Output of a DFT surrogate for materials that may not exist (not calculations):

We ran ML-r²SCAN+rVV10 on cubic LiGaSn7 [P-43m, cubic] and found that its density is 5.58 g/cm³.